Rough figures, taken from calculations and perturbed at random.

Estimated formation energy of a vacancy for W migration by the vacancy mechanism in Pt (Fm-3m, fcc, on Pt's site, paired with a vacancy of Pt) (approximate DFT-r2SCAN): 0.48 eV.
In approximate DFT-r2SCAN, the formation energy of a vacancy associated with Ni migration by the vacancy mechanism in Ta (Im-3m, bcc, on Ta's site, paired with a vacancy of Ta) is about 3.10 eV.
This section concerns V$_{\mathrm{Mo}}$-mediated Ru$_{\mathrm{Mo}}$ diffusion in molybdenum, whose formation energy of a vacancy in approximate DFT-r2SCAN is about 3.55 eV.
When Ga migration by the vacancy mechanism in Ir (Fm-3m, fcc, on Ir's site, paired with a vacancy of Ir) is treated with approximate DFT-r2SCAN, the formation energy of a vacancy is 1.29 eV.
